Estimates, from a fitted model

For each compound: ML-estimated thermal conductivity [W/mK]; ML-estimated formation energy [eV per atom]; ML-estimated compression modulus [gigapascals]
Mg2RuO4 | 6.0, -2.2, 145
Ca3.46Nd0.54Bi3 | 1.0, -1.0, 40.6
Nb4Te4Se | 1.4, -0.64, 72
Er0.25Sc0.75S2 | 1.8, -1.8, 79
YbPdSb2 | 13, -0.8, 79
Dy2Fe2S5 | 1.6, -1.5, 83
YTi6Sn6 | 6.0, -0.52, 104
AgErS2 | 1.1, -1.5, 65
CuBiSe2 | 0.76, -0.31, 49.9
Ru5Si2.85Sn0.15 | 7.7, -0.45, 249
orthorhombic FeHS2 (Pmn21, no. 31) | 6.2, -0.41, 40.9
Zn0.8148Cd0.0252Be0.04Mg0.12Se | 3.3, -0.9, 64
BGe2HO6 | 4.7, -2.0, 66
LiYIBr3 | 0.75, -1.9, 15.9
Y3HfSb5 | 10, -1.0, 74
WCoSn | 7.7, 0.05, 186
monoclinic CsAsS2 (P21/c, no. 14) | 1.0, -0.77, 13.0
CuCo0.32Sn1.68S4 | 1.1, -0.51, 66
Ba2TbYTe5 | 0.68, -1.8, 36.2
Zn3Ga10Ag2Se3S16 | 1.5, -0.9, 54
C0.8Sn0.2 | 140, 0.64, 196
Ba3InBr9 | 0.48, -2.1, 22.9
Ga2SiO5 | 6.5, -2.6, 147
AgBiGeO | 7.3, -0.51, 52